Task: estimate the ML model of an independent-particle absorption spectrum (r²SCAN, shifted to HSE06's gap) result for Mg3Cu2O6 (Cmmm).
Answer: n(589 nm) 2.59

Task: estimate the ML-r²SCAN with HSE06 band edges result for Cl on O's site in YBiO3 (Pnma) (in the growth that favours it most) (remark: further charges may be stable).
Answer: defect formation energy of the 0 charge state for E_F at the valence band edge 3.43 eV

Q: What does ML-r²SCAN+rVV10 give for ZrNb2Te3O6F20 (P-4m2, tetragonal)?
A: The electron density-of-states effective mass is 4.2 m_e.

Q: What does ML-DFT-r2SCAN give for Ca2Pd4AuGa3 (P-4m2, tetragonal)?
A: The shear wave velocity is 1.67 km s⁻¹.

Task: estimate the ML-DFT-r2SCAN result for Y2Pt3GaAl4 (P-4m2).
Answer: visible light transmittance of a 10 nm film 34.7 %

Q: What does ML-r²SCAN shifted to the HSE06 gap give for Ga2(SeO4)3 (R-3, rhombohedral)?
A: The η_max of an ideal 0.5 μm thick solar cell (direct transitions only) is 0.0 %.

Task: estimate the ML-DFT-r2SCAN result for Cu6ScO8Cl (Fm-3m, cubic).
Answer: F_vib(600 K) -49 meV/atom

Q: What does ML-DFT-r2SCAN give for BaTi(LaO3)2 (R-3, rhombohedral)?
A: The highest longitudinal-optic mode frequency at the Brillouin zone centre is 675 cm-1.

Task: estimate the ML-r²SCAN+rVV10 result for AsScO4 (Pnma) (at 300 K).
Answer: percent of lattice heat conduction due to interband phonon tunneling 6.9

Q: What does ML-DFT-r2SCAN give for CaSe3O8 (C2/c, monoclinic)?
A: The B/G is 1.64.

Q: What does ML-DFT-r2SCAN give for YTa6GaSi2WC4 (Pmmm, orthorhombic)?
A: The imaginary dielectric function ε_2 (interband only) at 0.5 eV is 54.

Task: estimate the ML-DFT-r2SCAN result for Zr3CuZn2 (P4/mmm).
Answer: density of states at the Fermi level 0.68 per eV per atom

Q: What does ML-DFT-r2SCAN give for AgF3 (P321, trigonal) (at 300 K)?
A: The ω at 50% κ_ph accumulation is 36.8 cm-1.

Q: What does ML-r²SCAN+rVV10 give for Ba3Pd4Bi4 (Immm, orthorhombic)?
A: The density ρ is 8.89 g/cm³.

Task: estimate the ML-DFT-r2SCAN result for Fe86Ni7B4Y3 metallic glass (remark: a learned potential made the glass).
Answer: average CN 12.5

Task: estimate the ML-DFT-r2SCAN result for NiSnP2O8 (C2/m, monoclinic).
Answer: effective longitudinal optical phonon frequency 68.4 meV

Task: estimate the ML-DFT-r2SCAN result for RbBaAl3O6 (P321).
Answer: hole effective mass along the c axis 3.0 m_e

Q: What does ML-DFT-HSE06 give for NaZr2(PO4)3 (R-3c, rhombohedral)?
A: The refractive index is 1.640.

Q: What does ML-r²SCAN+rVV10 give for AgMn4Te5 (I4/mmm)?
A: The elastic stiffness C12 is 40 GPa.

Q: What does ML-DFT-r2SCAN give for Hf4Al12Zn3Fe8 (P3m1)?
A: The optical dielectric constant (imaginary part, 633 nm) is 21.6.

Task: estimate the ML-DFT-r2SCAN result for MgPdAuIn (I-4m2).
Answer: lowest plasma frequency ω_p 7.05 eV

Q: What does ML-r²SCAN+U give for Ra3V2O8 (P-1, triclinic)?
A: The effective electron mass in the c direction is 4.7 m_e.

Task: estimate the ML-r²SCAN+rVV10 and r²SCAN result for Hg2S3 (Cmc2_1, orthorhombic).
Answer: E_bind of the hole polaron 36 meV

Q: What does ML-DFT-r2SCAN give for Ti2NbMn3 (P4/mmm, tetragonal)?
A: The current spin polarization is -35 %.